Properties predicted by machine learning for possibly hypothetical materials

We ran ML-DFT-r2SCAN on TlBi<sub>2</sub>As<sub>2</sub> (R-3m) and found that its interband ε<sub>2</sub> at 0.75 eV is 47.6.
We ran ML-DFT-r2SCAN on MgCoAgSb (Cccm) and found that its luminous transmittance T<sub>lum</sub> for a 10 nm thin film is 23.6 %.
When the orthorhombic LiC(011)/tetragonal SnO<sub>2</sub>(101) interface is calculated with ML-r2SCAN+rVV10, the shortest nearest-neighbor distance across the interface is 1.80 Å.
We ran ML-DFT-r2SCAN on NdAl2PdPt14Au4 (R3m) and found that its luminous transmittance T<sub>lum</sub> for a 10 nm thin film is 20.9 %.